Surrogate-model predictions

At the ML-predicted r2SCAN level, K(Si) diffusing via V(Si) with charge -1 in 4H-SiC shows a long-range migration barrier of 3.88 eV.

According to ML-HSE06, K on Hf's site next to interstitial Be in monoclinic HfO2 has a binding energy with pair and constituents neutral of 7.28 eV.